This document contains no calculations or measurements, only machine-learned estimates of what each named method would give. Some random noise has been added.

Based on estimated HSE06, the binding energy of the complex for neutral defects (positive = bound) for a magnesium–titanium defect pair (Mg_Si–Ti_i) in elemental silicon is estimated at 2.0 eV.
The predicted pair binding energy for neutral defects (positive = bound) for the (Al(i) + Ru(Ge)) complex in zinc blende Si0.5Ge0.5 (ordered alloy structure), using estimated HSE06, is 2.42 eV.
The value we adopt for the estimated HSE06 interstitial trapping energy of a single Mo interstitial attached to the B4V complex in germanium (remark: all defects neutral) is 4.38 eV.
In this work, the E_bind (energy released on pairing) for neutral defects for the Cu_Si–Co_i complex in Si at the estimated HSE06 level is 1.6 eV.
Entry for a P substitutional next to a Mn substitutional in α-Ge: estimated HSE06 binding energy (positive if bound) for neutral defects = 1.64 eV.
Turning to Pd on Si's site next to interstitial Pd in diamond cubic Si (Fd-3m), the estimated HSE06 complex binding energy (neutral defects, positive means attraction) amounts to 1.8 eV.
With the estimated HSE06 functional, the trapping energy (energy released when the neutral cluster binds one more neutral interstitial) for a vacant site bordered by three P in substitutional positions in diamond cubic Si (Fd-3m) with the Zn interstitial attached works out to 4.7 eV.
